At the ML-DFT (r2SCAN) level, intermetallic Sc4Ni3Mg (R-3m) shows a modulus of elasticity in shear of 37 GPa.

At the ML-r2SCAN+U level, Ti5WO13 (titanium tungsten oxide) (P-1) shows a valence-band hole effective mass of 2.5 m_e.

At the ML-DFT (r2SCAN) level, the neutral tellurium vacancy in rhenium ditelluride (P-1) (tellurium-rich environment) shows a defect formation energy of 2.6 eV.

At the ML-DFT (r2SCAN) level, the Ni2Si/AlSb(001) interface shows an interfacial energy of 1.2 J/m2.

According to ML-DD-r2SCANH with spin-orbit coupling, rubidium(I) oxide (Fd-3m) has a predicted band gap Eg of 4.0 eV.

At the ML-DFT (r2SCAN) level, the ErPt3/3C-SiC(110) interface shows an interfacial energy of 1.6 J/m2.

According to ML-r2SCAN with HSE06's shift, non-crystalline Si0.71Na0.29O1.08N0.32 (remark: a learned potential made the glass; this method failed a lab check) has a predicted E_Tauc of 5.4 eV.

According to ML-DFT (r2SCAN), Ba2MnSe4 (barium manganese selenide) (Pnma) has a predicted band gap Eg of 0.0 eV.

According to an ML model of a dielectric-dependent hybrid+SOC, the CaSnxTi1−xO3 (x = 0.25)/NaSbO3 heterojunction, pseudomorphic on Ba0.5Ca0.5HfO3(001) (remark: this method failed a lab check) has a ΔEv (CaSn0.25Ti0.75O3 relative to NaSbO3) of 0.4 eV.

According to ML-DFT (r2SCAN), zinc orthogermanate (Imma) has a high-frequency dielectric constant ε∞ (r2SCAN) of 4.1.

At the ML-DFT (r2SCAN) level, the ScAs/SiGe(001) interface shows an interfacial energy of 1.1 J/m2.

According to ML-r2SCAN with HSE06 band edges, the LaRh2/6H-SiC(000-1) interface (remark: this method failed a lab check) has a Schottky barrier Φn of 1.1 eV.